Surrogate-model predictions

Formula & Method & Remark & Ideal work of separation (W_sep) [J/m^2] \\
\hline
Fm-3m Pd(111) on an Imm2 Cu2GeTe3(101) substrate & ML-predicted r2SCAN+rVV10 & - & 2.25 \\
Pnma LaFeO3(100) on an I-42d ZnSiAs2(110) substrate & ML-predicted r2SCAN+rVV10 & - & 1.54 \\
Fm-3m Ag(110) on an Im-3m Cr(110) substrate & ML-predicted r2SCAN+rVV10 & - & 2.88 \\
R32 Ni3Se2(01-12) on a P-3m1 CaCd2Sb2(0001) substrate & ML-predicted r2SCAN+rVV10 & this method failed a lab check: work of separation & 0.41 \\